ML estimates for possibly hypothetical materials (not calculations).

GaPt2Ta2Sb [I-42d] by ML-DFT (r2SCAN) => mean electron effective mass 0.44 m_e
Tc9NbLi3AsO21 (013) [P2/c] by ML-r²SCAN+rVV10 => ionization energy 4.88 eV
Al3Mg2Si (10-11) [P6_3/mmc] by an ML model of the study of adsorption in HSE06 (starting from r²SCAN's structures) => adsorption energy of CO by HSE06 -0.69 eV
AgMg(110) on Al2O3(100) (β-gallia structure) by ML-r²SCAN+rVV10 (remark: this method failed a lab check) => work of separation 0.47 J/m²